Estimates, from a fitted model

ML-estimated Debye θ [Mo5GaC2] = 450 K
At room temperature, the Mg-Sn compound Mg0.96Sn0.04 has an ML-estimated characteristic Debye temperature of 370 K.
We take the ML-estimated Debye temperature of the terbium iron lead sulfide TbFePbS to be 168 kelvin.
ML-estimated Debye temperature of the praseodymium iridium nitride PrIr2N2 is 351 K at RT.